Machine-learning estimates, not calculations

the Ta₂AlC(0001)/Ti₃InN(111) interface was studied in estimated r²SCAN+rVV10, where its work of interfacial separation equals 5.3 J m-2.
Within estimated r²SCAN+rVV10, the BaMoO₃(110)/MgAl₂O₄(110) interface (remark: this method failed a lab check: work of separation) is found to have a work of interfacial separation of 2.7 J m-2.
the LaS(100)/HgIn(112̄0) interface was studied in estimated r²SCAN+rVV10, where its work of interfacial separation equals 1.3 J m-2.
Within estimated r²SCAN+rVV10, the ZrRu(110)/Ir₂P(100) interface is found to have a work of interfacial separation of 5.2 J m-2.
Within estimated r²SCAN+rVV10, the ThTe(110)/PbI₂(0001) interface (remark: this method failed a lab check: work of separation) is found to have a work of interfacial separation of 0.6 J m-2.
Within estimated r²SCAN+rVV10, P6/mmm YCu5(0001) on Fm-3m Ir2P(111) is found to have a work of interfacial separation of 3.5 J m-2.
Within estimated r²SCAN+rVV10, the DyCl₃(010)/BaMg₂Sb₂(101̄1) interface is found to have a work of interfacial separation of 0.4 J m-2.
Within estimated r²SCAN+rVV10, the Pd₃Sn(110)/WC(101̄0) interface is found to have a work of interfacial separation of 3.6 J m-2.
Within estimated r²SCAN+rVV10, the MgB₂(101̄1)/TiTe₂(0001) interface is found to have a work of interfacial separation of 0.8 J m-2.
the YPO₄(100)–Sc(0001) interface was studied in estimated r²SCAN+rVV10 (remark: this method failed a lab check: a work of adhesion's change between two substrates), where its work of separation (WoS) equals 1.5 J m-2.
the Mo₂C(101)/Pt₂Te₃(0001) interface was studied in estimated r²SCAN+rVV10, where its work of interfacial separation equals 2.1 J m-2.
the Nb₅N₆(101̄0)/LaZn₅(101̄0) interface was studied in estimated r²SCAN+rVV10, where its work of interfacial separation equals 2.8 J m-2.
the Y₂C(101̄4)/Pt₂Ge₃(100) interface was studied in estimated r²SCAN+rVV10, where its work of interfacial separation equals 2.7 J m-2.
Within estimated r²SCAN+rVV10, the Bi(011̄2)/BaSnO₃(100) interface (remark: this method failed a lab check: work of separation) is found to have a work of interfacial separation of 0.7 J m-2.
the Zr₅Al₃C(101̄0)/CoAl(110) interface was studied in estimated r²SCAN+rVV10, where its work of interfacial separation equals 3.7 J m-2.
Within estimated r²SCAN+rVV10, the PbO(001)–Pt(111) interface (remark: this method failed a lab check: a work of adhesion's change between two substrates) is found to have a work of separation (WoS) of 1.2 J m-2.
the KCl(100)/Cu₂HgSiTe₄(110) interface was studied in estimated r²SCAN+rVV10, where its work of interfacial separation equals 0.3 J m-2.
the ZrNi₃(101̄0)/Mg₂Si(111) interface was studied in estimated r²SCAN+rVV10 (remark: this method failed a lab check: work of separation), where its work of interfacial separation equals 2.3 J m-2.
P6/mmm ThIr5(0001) on P-3m1 PdTe2(0001) was studied in estimated r²SCAN+rVV10, where its work of interfacial separation equals 2.8 J m-2.
Fm-3m LiBr(100) on F-43m InAs(100) was studied in estimated r²SCAN+rVV10, where its work of interfacial separation equals 0.3 J m-2.
the RbF(100)/As₂Te₃(100) interface was studied in estimated r²SCAN+rVV10, where its work of interfacial separation equals 0.2 J m-2.
the Cd(0001)/CaMg₂Sb₂(101̄1) interface was studied in estimated r²SCAN+rVV10 (remark: this method failed a lab check: work of separation), where its work of interfacial separation equals 0.7 J m-2.
Al(111) on Re-ended ReB2(0001) (rhenium diboride structure) was studied in estimated r²SCAN+rVV10 (remark: this method has passed no lab check, and failed one on pairs that react), where its work of separation (WoS) equals 4.8 J m-2.
the MoSe₂(0001)/Ba₅Nb₄O₁₅(0001) interface was studied in estimated r²SCAN+rVV10, where its work of interfacial separation equals 0.4 J m-2.
the Ag(110)/TiO₂(110) [P4₂/mnm] interface was studied in estimated r²SCAN+rVV10 (remark: this method failed a lab check: work of separation), where its work of interfacial separation equals 0.8 J m-2.
Within estimated r²SCAN+rVV10, the NbBO₄(100)/Sr₂TiO₄(110) interface is found to have a work of interfacial separation of 1.8 J m-2.
Within estimated r²SCAN+rVV10, the Ta₂B(001)/BaMg₂Bi₂(0001) interface (remark: this method failed a lab check: work of separation) is found to have a work of interfacial separation of 1.8 J m-2.
the Sc₅Ge₃(101̄0)/YSi(111) interface was studied in estimated r²SCAN+rVV10, where its work of interfacial separation equals 2.4 J m-2.
Within estimated r²SCAN+rVV10, the CoSi₂(110)/Cu₂SnS₃(010) interface (remark: this method failed a lab check: work of separation) is found to have a work of interfacial separation of 2 J m-2.
Within estimated r²SCAN+rVV10, the TiTc(110)/Mo₂GaC(101̄0) interface is found to have a work of interfacial separation of 3.9 J m-2.
the ScAl₃(100)/Hf₂Si(211) interface was studied in estimated r²SCAN+rVV10, where its work of interfacial separation equals 3 J m-2.
the Y₂O₃(110)–Cu(001) interface was studied in estimated r²SCAN+rVV10 (remark: this method failed a lab check: a work of adhesion's change between two substrates), where its work of separation (WoS) equals 1.2 J m-2.